Estimated by a model fitted to DFT

Formula; System; Method; Remark; Result
hexagonal germanium dioxide; Se on the O site next to interstitial C (Se_O–C_i); ML-estimated hybrid DFT (HSE06); shallow levels aren't counted; transition level above valence band (+4/+2) 0.25 eV
wurtzite beryllium oxide; C on the O site next to interstitial Be (C_O–Be_i); ML-estimated hybrid DFT (HSE06); -; binding energy (positive if they attract) (Fermi level at the valence band's top) -3.33 eV